crystal & symmetry & case & functional & remark & result \\
\hline
Ba-La-Rh compound BaLa$_2$Rh & R3m & (0001) face & ML-RPBE & - & hydrogen adsorption energy calculated with the RPBE functional -0.53 eV \\
Pnma LaLuO3(100) on P21/c Pb2O3(10-1) & - & - & ML-r²SCAN+rVV10 & this method failed a lab check & W$_{sep}$ 1.65 J/m2 \\
titanium nickel boride (Ti$_2$NiB$_3$) & R$\bar{3}$m & (11$\bar{2}$6) face & ML-r²SCAN & - & electron work function 4.22 eV \\
Cs$_{12}$DyPoH$_{18}$Pt$_3$ & R3m & - & ML-r²SCAN & - & average linear thermal expansion coefficient at room temperature 26.8 ppm/K \\